Surrogate-model predictions

crystal	space group	case	method	result
monoclinic HfO2	P21/c	complex of beryllium replacing a hafnium atom and a hafnium vacancy	ML-predicted HSE06	binding energy (positive if they attract) (Be_Hf(-2) + v_Hf(-2) → Be_Hf–v_Hf(-4)) 0.6 eV
wurtzite GaN	-	In_Ga substitutional defect and the Ti-on-Ga substitution on neighbouring sites	surrogate HSE06	stabilization energy of the pair in In_Ga(0) + Ti_Ga(0) → In_Ga–Ti_Ga(0) 0.05 eV
wurtzite AlN	-	one B atom in place of a host Al atom adjacent to Sn occupying one Al site	ML-HSE06	binding energy with the Fermi level at the valence band's top -0.33 eV